Estimates for ideal, clean interfaces

[ML-r²SCAN+rVV10] film of Ni3Si(100) (Pm-3m) on Al(100) (Fm-3m): separation work = 4.94 J m-2
[ML-r²SCAN+rVV10] Pm-3m Ba3SnO(100) on I-42m Cu2ZnGeS4(001) (remark: this method failed a lab check: work of separation): separation work = 2.19 J m-2
[ML-r²SCAN+rVV10] film of GeF2(011) (P2_12_12_1) on RbNdS2(10-14) (R-3m): separation work = 0.86 J m-2
[ML-r²SCAN+rVV10] film of HoTl(110) (Pm-3m) on Mo3B2(110) (P4/mbm): separation work = 3.52 J m-2
[ML-r²SCAN+rVV10] film of Mo2B(211) (I4/mcm) on ThRh3(100) (Pm-3m): separation work = 5.12 J m-2
[ML-r²SCAN+rVV10] film of YPt2(110) (Fd-3m) on YFeO3(100) (Pnma) (remark: this method failed a lab check: work of separation): separation work = 2.86 J m-2
[ML-r²SCAN+rVV10] film of TiTe2(0001) (P-3m1) on PrH2(111) (Fm-3m): separation work = 1.4 J m-2
[ML-r²SCAN+rVV10] P-3m1 CaI2(0001) on Pnma La2TiO5(001): separation work = 0.25 J m-2